Surrogate-model predictions

When the WTe2 (001)/V2B3 (111) interface is calculated with ML-predicted r2SCAN+rVV10, the ideal work of separation (W_sep) is 0.8 J/m^2.

We ran ML-predicted r2SCAN+rVV10 on the Zr9S2 (001)/Ba2OTe (001) interface (remark: this method failed a lab check: work of separation) and found that its ideal work of separation (W_sep) is 1 J/m^2.

When Pnma LaYO3(001) on I4/mmm Ba2SnO4(001) is calculated with ML-predicted r2SCAN+rVV10, the ideal work of separation (W_sep) is 0.78 J/m^2.

When the YRh2 (110)/AlN (11-20) interface is calculated with ML-predicted r2SCAN+rVV10 (remark: this method failed a lab check: work of separation), the ideal work of separation (W_sep) is 2.33 J/m^2.